Surrogate-model predictions

| formula | method | remark | result |
|---|---|---|---|
| ScTe (10-13) on a MgI2 (0001) substrate | estimated r2SCAN+rVV10 | this method failed a lab check: work of separation | work of separation per unit area 0.3 J/m² |
| P4/nmm LaOF(101) on Fm-3m Mg2Sn(111) | estimated r2SCAN+rVV10 | - | work of separation per unit area 0.9 J/m² |
| Fm-3m SrF2(111) on P-3m1 BaMg2Bi2(0001) | estimated r2SCAN+rVV10 | - | work of separation per unit area 0.6 J/m² |
| TiC (100) on a hexagonal YSi2 (10-10) substrate | estimated r2SCAN+rVV10 | - | work of separation per unit area 1.9 J/m² |
| ZnAl2O4 (110) on a KZnF3 (110) substrate | estimated r2SCAN+rVV10 | - | work of separation per unit area 2.2 J/m² |
| AgMg(110) on BeAl2O4(101) (olivine structure) | estimated r2SCAN+rVV10 | this method failed a lab check: a work of adhesion's change between two substrates | interface separation energy 1.4 J/m² |
| hexagonal YSi2 (10-10) on a LaCuOS (102) substrate | estimated r2SCAN+rVV10 | this method failed a lab check: work of separation | work of separation per unit area 1.4 J/m² |
| P4/mmm TaRu(110) on I4/mcm Hf2Si(101) | estimated r2SCAN+rVV10 | - | work of separation per unit area 4.7 J/m² |
| Pm-3m ScPt3(110) on Pmmn TaNi3(010) | estimated r2SCAN+rVV10 | - | work of separation per unit area 4.7 J/m² |
| KTaO3 (110) on a CuScO2 (11-20) substrate | estimated r2SCAN+rVV10 | - | work of separation per unit area 1.3 J/m² |
| Cs (111) on a Li (110) substrate | estimated r2SCAN+rVV10 | - | work of separation per unit area 0.3 J/m² |
| cubic TaN (100) on a Ba2SnO4 (001) substrate | estimated r2SCAN+rVV10 | this method failed a lab check: work of separation | work of separation per unit area 0.8 J/m² |
| V3S (110) on a RuAl (100) substrate | estimated r2SCAN+rVV10 | - | work of separation per unit area 4.7 J/m² |
| tetragonal MoO2 (101) on an YNiSb (110) substrate | estimated r2SCAN+rVV10 | this method failed a lab check: work of separation | work of separation per unit area 2.2 J/m² |
| NiB (111) on a TiGa3 (001) substrate | estimated r2SCAN+rVV10 | - | work of separation per unit area 3.2 J/m² |
| P63/mmc Cr2AlC(0001) on R-3c AlF3(0001) | estimated r2SCAN+rVV10 | this method failed a lab check: work of separation | work of separation per unit area 0.9 J/m² |
| Pnma Ir2Si(001) on Fm-3m ScSe(100) | estimated r2SCAN+rVV10 | - | work of separation per unit area 2.8 J/m² |
| V2AlC (0001) on a CdUO4 (010) substrate | estimated r2SCAN+rVV10 | this method failed a lab check: work of separation | work of separation per unit area 3 J/m² |
| IrO2 (110) on a Ti2AlC (0001) substrate | estimated r2SCAN+rVV10 | - | work of separation per unit area 5.9 J/m² |
| NbB (001) on an AcOCl (001) substrate | estimated r2SCAN+rVV10 | this method failed a lab check: work of separation | work of separation per unit area 0.9 J/m² |
| HfGe2 (010) on a TaRuSb (110) substrate | estimated r2SCAN+rVV10 | this method failed a lab check: work of separation | work of separation per unit area 2.7 J/m² |
| VNi3 (101) on a TeO3 (0001) substrate | estimated r2SCAN+rVV10 | this method failed a lab check: work of separation | work of separation per unit area 6.2 J/m² |
| P4/mmm FePd(001) on Pbcm TlF(100) | estimated r2SCAN+rVV10 | this method failed a lab check: work of separation | work of separation per unit area 0.7 J/m² |
| P-62m CaAgP(10-10) on P63/mmc SrCuAs(11-20) | estimated r2SCAN+rVV10 | - | work of separation per unit area 1.9 J/m² |